* antimonene monolayer/Sn(100) interface: ML-r2SCAN+rVV10 work of separation without relaxation 0.44 J m-2